Task: estimate the ML model of a learned potential result for amorphous Ta0.44Si0.31Y0.25O1.422N0.449.
Answer: density 5.83 g cm⁻³